The following values are all machine-learning estimates of the named functional's results, rather than calculations or measurements. Some random noise has been added.

Estimated binding energy (positive if they attract) (between neutral defects) for Cl on C's site next to Se on C's site in C (Fd-3m) (ML-predicted HSE06): 0.1 eV.
With exchange and correlation described by ML-predicted HSE06, the binding energy (positive if they attract) (between neutral defects) for Au on Si's site next to interstitial Li in zinc-blende SiGe (F-43m, an ordered alloy) is 1.8 eV.
The predicted binding energy (positive if they attract) (between neutral defects) for a complex of gallium at a substitutional site and titanium at a substitutional site (Ga(Si)–Ti(Si)) in silicon-I, using ML-predicted HSE06, is about 0.6 eV.
Based on ML-predicted HSE06, the Eb (energy cost of separating the pair) for neutral defects for Sc-site Mg adjacent to an interstitial N atom in C-type Sc2O3 is estimated at 1.1 eV.
Next is an As–W defect pair (As_Si–W_i) in zincblende Si0.5Ge0.5 (atomically ordered alloy), where ML-predicted HSE06 puts the binding energy (neutral pair from neutral constituents, energy released on pairing) at -0.34 eV.
ML-predicted HSE06 puts the binding energy (positive if they attract) (between neutral defects) for La on Ge's site next to interstitial Ru in zinc-blende SiGe (F-43m, an ordered alloy) at about 2.9 eV.
Turning to the ZnB3V complex in α-germanium, the ML-predicted HSE06 total association energy (energy released when the vacancy and all dopants come together, all species neutral) amounts to 0.8 eV.
The ML-predicted r2SCAN+rVV10 number for the work of adhesion (energy per area to part the interface into relaxed surfaces, leaving the impurity where the energy is lower) of CoAl(110) deposited over 1.1e15 atoms/cm² of silicon on TiO2(101) (rutile structure) (remark: this method failed a lab check: a work of adhesion's change between two substrates) is about 1.6 J m⁻².
The ML-predicted HSE06 data give the binding energy (positive if they attract) (between neutral defects) for the Cu_i–Nb_Ge complex in zinc-blende Si0.5Ge0.5 (atomically ordered alloy) as about 1.17 eV.
In the ML-predicted HSE06 description of the Cu-Mo pair (Cu_Ge–Mo_i) in α-Ge, the binding energy (neutral pair from neutral constituents, positive if bound) is 1.84 eV.
Evaluating the binding energy (positive if they attract) (between neutral defects) for substitutional vanadium adjacent to a Mn interstitial in silicon-I with ML-predicted HSE06 gives 2.25 eV.
Density functional theory with ML-predicted HSE06 puts the binding energy E_b (neutral pair from neutral constituents, positive means attraction) for the chlorine-chromium pair (Cl_i–Cr_B) in c-BN at about 1.7 eV.
At the ML-predicted HSE06 level, the binding energy of the complex (neutral pair from neutral constituents, energy released on pairing) for interstitial Cl next to interstitial O in monoclinic ZrO2 (P21/c) is about 0.1 eV.
For Br incorporated on the Te sublattice neighboring Ti incorporated on the Cd sublattice in zinc-blende cadmium telluride (F-43m, No. 216), the ML-predicted HSE06 binding energy (positive if they attract) (between neutral defects) is 0.4 eV.
Density functional theory with ML-predicted HSE06 puts the binding energy (neutral defects, positive if bound) for an Ag interstitial defect paired with an Au interstitial defect in diamond-cubic Ge at 1.5 eV.
The ML-predicted HSE06 total binding energy (energy released on assembling the neutral cluster from isolated neutral defects) for a complex of one vacancy and two P and two Al on adjoining lattice sites in diamond-cubic Ge (Fd-3m) is about 3.3 eV.
